These calculated values have been blurred a little, so none is exact.

Checked the approximate r2SCAN with HSE06 band edges hole barrier height for a largely disordered LaW/a-Al₂O₃ stack, with 4.5 O/nm² at the interface (remark: a learned potential made the glass; doubtful) and got 5.8 eV.
The entry for a Ta₅B₆/N-terminated diamond(001) stack (remark: this method failed its lab check) records the approximate r2SCAN with HSE06 band edges hole barrier height as 2.11 eV.
Approximate r2SCAN+rVV10 with HSE06 band edges hole barrier height for cubic SiC₂N₄(100) with a NaTl-type LiGa(100) overlayer (remark: this method failed a lab check: a barrier's change between two metals on one substrate): about 3.23 eV.
The short answer is that the approximate r2SCAN+rVV10 with HSE06 band edges hole barrier height for cubic CsBr(110) with an orthorhombic Nb₅B₆(010) overlayer (remark: this method failed a lab check: a barrier's change between two metals on one substrate) is about 4.90 eV.
Modelling an Os/ZnS(001) stack (remark: this method failed a lab check: a barrier's change between two contacts on one III–V crystal; this method failed a lab check: a barrier's change between two nitrides or other such compounds on Si or Ge) with approximate r2SCAN with HSE06 band edges, one finds that the hole barrier height is about 2.0 eV.
Result for a MoRh₃/F-terminated diamond(001) stack (remark: this method failed its lab check), approximate r2SCAN with HSE06 band edges level, hole barrier height: about 3.88 eV.
If approximate r2SCAN with HSE06 band edges is used for a Ti₃Au/c-BN(001) stack (remark: this method failed its lab check), the resulting hole barrier height is about 3.28 eV.
For reference, the approximate r2SCAN with HSE06 band edges hole barrier height for VB on β-Ga2O3(100) (remark: this method failed its lab check) is about 4.18 eV.
Applied to the Td-MoTe₂/1L-phosphorene contact (remark: this method failed a lab check: a barrier's change between two contacts, against spectra), approximate r2SCAN+rVV10 with HSE06 band edges gives the hole barrier height as 0.80 eV.
With exchange and correlation described by approximate r2SCAN+rVV10 with HSE06 band edges, the hole barrier height for rhombohedral Al₂O₃(0001) with a fcc Pd(111) overlayer (remark: this method failed a lab check: a barrier's change between two metals on one substrate) is about 2.36 eV.
The entry for an In₃Ni/a-Al₂O₃ stack (remark: a learned potential made the glass; doubtful) records the approximate r2SCAN with HSE06 band edges hole barrier height as about 4.78 eV.
